Machine-learning estimates

When orthorhombic Si2Pb3S10 (space group Pnnm) is calculated with ML-r2SCAN+rVV10 shifted to the HSE06 gap, the birefringence Δn at long wavelengths is 0.131.
When Na2BiAlF8 (space group Cmmm) is calculated with ML-r2SCAN+U shifted to the HSE06 gap, the birefringence Δn at long wavelengths is 0.042.